Estimates from a network trained on simulations for known or invented materials (not simulated directly)

Zn(OH)2 in P212121, at 300 K / ML-DFT (r2SCAN) / lattice thermal conductivity κ_pure of isotopically pure material: 5.6 W m-1 K-1
RbMgSb in No. 129, temperature: 300 / ML-r²SCAN+rVV10 / mean κ_lat at 300 K with no phonon–isotope scattering (r2SCAN phonon BTE): 3.3 W m-1 K-1
CdInTiF6 in No. 1, at 300 K / ML-r²SCAN+U / lattice thermal conductivity κ_pure of isotopically pure material: 0.74 W m-1 K-1
InZnF4 in No. 15, at 300 K / ML-r²SCAN+U / lattice thermal conductivity κ_pure of isotopically pure material: 1.69 W m-1 K-1
C10H8N2O6V2Zn in No. 2 / ML-DFT (r2SCAN) / mean κ_lat at 300 K with no phonon–isotope scattering (r2SCAN phonon BTE): 1.63 W m-1 K-1
MgPtSc2O6 in No. 148, at 300 K / ML-DFT (r2SCAN) / lattice thermal conductivity κ_pure of isotopically pure material: 12.3 W m-1 K-1
K3Bi2ScS6 in P1, at 300 K / ML-r²SCAN+rVV10 / lattice thermal conductivity κ_pure of isotopically pure material: 1.19 W m-1 K-1
ReSbO5 in No. 19 / ML-DFT (r2SCAN) / mean κ_lat at 300 K with no phonon–isotope scattering (r2SCAN phonon BTE): 1.03 W m-1 K-1